Estimates, from a fitted model

For each compound: ML-estimated Debye temperature Θ_D [K]; ML-estimated average atomic volume [Å³/atom]; ML-estimated bulk modulus [GPa]; ML-estimated ΔH_f [eV per atom]
ScCu₄Pd = 330, 13.7, 140, -0.34
ZrBiPt₂ = 170, 19.0, 160, -0.82
Pr₃Al₃CoSi₂ = 360, 21, 80, -0.71
Ba₃Tm₂N₁₁ = 300, 15.9, 69, -0.69
GaFeCl₅ = 190, 25, 16, -1.27
Ni3Ba2Se2 = 220, 22, 53, -1.02
Li0.88Nb3O0.6Cl3.4 = 280, 19.1, 57, -1.48
Tb₂InSi₂ = 290, 22, 80, -0.76